Within ML-r²SCAN, trigonal LiAlP2Se6 [P-31c] is found to have a CBM effective mass of 0.4 m_0. Within ML-r²SCAN, Sr2Lu3Sc3Al6P4O30 [Pmc21] is found to have a total (electronic + ionic) dielectric constant of 12.